Estimates for ideal, clean interfaces

{"compound": "rhombohedral CuInO2(11-20) covered by cubic ScPt3(110)", "method": "estimated r²SCAN+rVV10", "remark": "this method failed a lab check: work of separation", "ideal work of separation [J/m2]": 2.73}
{"compound": "cubic IrAs3(100) covered by cubic Cu3Au(100)", "method": "estimated r²SCAN+rVV10", "remark": "this method failed a lab check: work of separation", "ideal work of separation [J/m2]": 2.51}
{"compound": "tetragonal Cr5B3(101) covered by cubic Mo(100)", "method": "estimated r²SCAN+rVV10", "ideal work of separation [J/m2]": 5.84}
{"compound": "hexagonal NbSi2(10-10) covered by cubic Ca(111)", "method": "estimated r²SCAN+rVV10", "ideal work of separation [J/m2]": 2.41}
{"compound": "C-terminated ζ-Fe2N-structured W2C(110) with a CoAl(110) overlayer", "method": "estimated r²SCAN+rVV10", "remark": "this method has passed no lab check, and failed one on pairs that react", "ideal work of separation [J/m2]": 3.23}
{"compound": "hexagonal MoTe2(0001) covered by cubic ScPt3(111)", "method": "estimated r²SCAN+rVV10", "remark": "this method failed a lab check: work of separation", "ideal work of separation [J/m2]": 1.24}
{"compound": "Pna21 CdP2(100) on Pm-3m Sr3BiN(100)", "method": "estimated r²SCAN+rVV10", "ideal work of separation [J/m2]": 1.17}
{"compound": "P63/mmc AuSn(0001) on P63mc ZnS(0001)A [4H polytype]", "method": "estimated r²SCAN+rVV10", "remark": "this method failed a lab check: work of separation", "ideal work of separation [J/m2]": 1.33}
{"compound": "monoclinic MoO2(100) covered by cubic Fe(100)", "method": "estimated r²SCAN+rVV10", "ideal work of separation [J/m2]": 2.63}
{"compound": "rhombohedral LaAlO3(11-20) covered by tetragonal Zr5Te4(100)", "method": "estimated r²SCAN+rVV10", "remark": "this method failed a lab check: work of separation", "ideal work of separation [J/m2]": 0.7}
{"compound": "cubic ErAs(100) covered by cubic Al(111)", "method": "estimated r²SCAN+rVV10", "ideal work of separation [J/m2]": 1.12}
{"compound": "rhombohedral KLaTe2(01-12) covered by cubic Pb(100)", "method": "estimated r²SCAN+rVV10", "remark": "this method failed a lab check: work of separation", "ideal work of separation [J/m2]": 0.4}
{"compound": "cubic CuI(110) covered by orthorhombic Ag2SeO4(011)", "method": "estimated r²SCAN+rVV10", "ideal work of separation [J/m2]": 0.58}
{"compound": "orthorhombic NiB(010) covered by tetragonal Hf2Si(211)", "method": "estimated r²SCAN+rVV10", "ideal work of separation [J/m2]": 3.76}
{"compound": "cubic TiNiSn(100) covered by cubic Mg3NF3(100)", "method": "estimated r²SCAN+rVV10", "ideal work of separation [J/m2]": 1.38}
{"compound": "trigonal CaCd2As2(0001) covered by cubic ZnTe(111)A", "method": "estimated r²SCAN+rVV10", "ideal work of separation [J/m2]": 0.28}
{"compound": "hexagonal ThIr5(0001) covered by rhombohedral PtCoO2(0001)", "method": "estimated r²SCAN+rVV10", "ideal work of separation [J/m2]": 5.79}
{"compound": "P63/mmc ScTe(10-13) on R-3m Pt3Te4(0001)", "method": "estimated r²SCAN+rVV10", "ideal work of separation [J/m2]": 1.34}
{"compound": "cubic CsBr(110) covered by hexagonal NbN(10-12)", "method": "estimated r²SCAN+rVV10", "remark": "this method failed a lab check: work of separation", "ideal work of separation [J/m2]": 1.01}
{"compound": "cubic Sc3InN(100) covered by cubic Fe4N(110)", "method": "estimated r²SCAN+rVV10", "ideal work of separation [J/m2]": 2.82}
{"compound": "cubic Li2O(111) covered by trigonal Ba5Ta4O15(0001)", "method": "estimated r²SCAN+rVV10", "ideal work of separation [J/m2]": 0.71}
{"compound": "orthorhombic HfGe2(010) covered by cubic Nb3Au(100)", "method": "estimated r²SCAN+rVV10", "ideal work of separation [J/m2]": 3.94}
{"compound": "trigonal Ti2O(10-10) covered by hexagonal HfB2(10-11)", "method": "estimated r²SCAN+rVV10", "ideal work of separation [J/m2]": 4.49}
{"compound": "cubic K2Se(111) covered by cubic RbF(100)", "method": "estimated r²SCAN+rVV10", "ideal work of separation [J/m2]": 0.22}
{"compound": "cubic CdTe(110) covered by cubic MgSe2(110)", "method": "estimated r²SCAN+rVV10", "ideal work of separation [J/m2]": 0.8}
{"compound": "rhombohedral Ni3S2(10-11) covered by cubic Ac(111)", "method": "estimated r²SCAN+rVV10", "ideal work of separation [J/m2]": 2.31}
{"compound": "trigonal MgCl2(0001) covered by rhombohedral Sb(0001)", "method": "estimated r²SCAN+rVV10", "remark": "this method failed a lab check: work of separation", "ideal work of separation [J/m2]": 0.2}
{"compound": "cubic Cu2O(110) covered by tetragonal InGaAs2(100) [zincblende (110)]", "method": "estimated r²SCAN+rVV10", "ideal work of separation [J/m2]": 1.43}
{"compound": "trigonal MgI2(0001) covered by tetragonal Co2B(110)", "method": "estimated r²SCAN+rVV10", "remark": "this method failed a lab check: work of separation", "ideal work of separation [J/m2]": 0.68}
{"compound": "hexagonal Ti(10-10) covered by cubic Ni(100)", "method": "estimated r²SCAN+rVV10", "ideal work of separation [J/m2]": 5.62}
{"compound": "cubic PbS(100) covered by monoclinic As2Se3(010)", "method": "estimated r²SCAN+rVV10", "ideal work of separation [J/m2]": 0.33}
{"compound": "Fm-3m Pb(111) on Fddd Ag2SO4(001)", "method": "estimated r²SCAN+rVV10", "remark": "this method failed a lab check: work of separation", "ideal work of separation [J/m2]": 0.76}